| crystal | symmetry | system | method | remark | result |
|---|---|---|---|---|---|
| Ag1 Br4 Ge1 Na1 | Imma | - | ML-HSE06 hybrid DFT | - | predicted band gap 3.24 eV |
| BaGe0.5Sn0.5O3/Ag0.5K0.5TaO3 (substrate: Ba0.5Sr0.5Hf0.75Ti0.25O3(001)) | - | - | an ML model of a dielectric-dependent hybrid with spin–orbit coupling | this method failed a lab check | hole barrier from the first layer into the second -0.16 eV |
| amorphous Sr52La48 oxide | - | - | ML-r2SCAN with HSE06's shift | a learned potential made the glass; this method failed a lab check | predicted Tauc gap 4.28 eV |
| Cu-Zr-In compound CuZrIn3 | I-4m2 | neutral Va_Zr center, Zr-rich | ML-r2SCAN meta-GGA | - | defect formation energy 1.47 eV |
| Fe1 N1 O3 | Pnma | - | ML-r2SCAN+U, with HSE06's ε∞ | - | static permittivity 11.0 |
| ScB2 on Si(001), with segregated Mo | - | - | ML-r2SCAN with HSE06 band edges | this method failed a lab check | electron barrier 0.35 eV |
| Sc-Cu-Fe compound ScCu2Fe2 | P4/nmm | (111)-oriented surface | ML-r2SCAN meta-GGA | - | work function 4.03 eV |
| Ti-terminated orthorhombic perovskite-structured CaTiO3 (010)/Bi (0001) interface | - | - | ML-r2SCAN+rVV10 with HSE06 band edges | - | electron barrier 0.79 eV |